Compound	Space group	Case	Method	Conduction-band effective mass [m0]
ordered Ba0.5Ca0.5S	P63/mmc, no. 194	-	ML-r2SCAN+rVV10	0.50
ZnV2Co3Sb3	Cc	-	ML-r²SCAN	2.09
Ca2Y2Se5	R-3m	-	ML-r2SCAN+rVV10	0.56
NiMgKAtO6	C2, no. 5	-	ML-r2SCAN+U	0.81
In2AlSiF9	Aem2, no. 39	-	ML-r²SCAN	0.94
ordered Na1.5Li1.5PO4	P-1, no. 2	-	ML-r²SCAN	0.56
Mo2NaTmSe6	P-31c, no. 163	-	ML-r2SCAN+rVV10	1.66
Ca3K2Te4	Ibam, no. 72	carriers: both	ML-HSE06 with spin-orbit coupling where it matters	0.55
MoMnF6	P-1, no. 2	-	ML-r2SCAN+U	13.5
MgRb4Cl6	R-3c, no. 167	-	ML-r2SCAN+rVV10	0.43
Sn2Si15	P2221, no. 17	-	ML-r²SCAN	0.37
BeCs7Cl12	R-3, no. 148	-	ML-r2SCAN+rVV10	14.2